amorphous Si49Sr38Ta13 oxide / an ML model of a learned potential / volumetric mass density: 4.02 g/cm^3
crystalline AgNi on an a-Al₂O₃ substrate / ML-r2SCAN (remark: a learned potential made the glass; this method failed a lab check) / WF_eff: 4.52 eV